Estimates for ideal, clean interfaces

Fd$\bar{3}$m ZrW$_{2}$(100)/P4$_{2}$/nmc HgI$_{2}$(001) junction by ML-estimated r2SCAN+rVV10 (remark: this method failed a lab check: work of separation) -> work of separation (WoS) 2.26 J/m2
P$\bar{3}$m1 La$_{2}$O$_{3}$(01$\bar{1}$1)/Cmc2$_{1}$ Mg$_{2}$PN$_{3}$(100) junction by ML-estimated r2SCAN+rVV10 -> work of separation (WoS) 1.78 J/m2
Pnma GeSe(100) on P-3m1 SnSe2(0001) by ML-estimated r2SCAN+rVV10 -> work of separation (WoS) 0.34 J/m2
Tl(0001)/NbN(110) by ML-estimated r2SCAN+rVV10 (remark: this method has passed no lab check, and failed one on pairs that react) -> interfacial cleavage energy 1.68 J/m2
P-3m1 Ni2In3(10-10) on R-3 ScCl3(0001) by ML-estimated r2SCAN+rVV10 (remark: this method failed a lab check: work of separation) -> work of separation (WoS) 0.3 J/m2
P4/nmm Ta$_{2}$Se(001)/P6$_{3}$/mmc Ho(10$\bar{1}$1) junction by ML-estimated r2SCAN+rVV10 -> work of separation (WoS) 1.64 J/m2
Ce(111)/C54-structured TiSi$_{2}$(001) by ML-estimated r2SCAN+rVV10 (remark: this method has passed no lab check, and failed one on pairs that react) -> interfacial cleavage energy 2.75 J/m2
P6$_{3}$/mmc Co(10$\bar{1}$0)/P3$_{2}$21 SiO$_{2}$(01$\bar{1}$1) junction by ML-estimated r2SCAN+rVV10 (remark: this method failed a lab check: work of separation) -> work of separation (WoS) 1.75 J/m2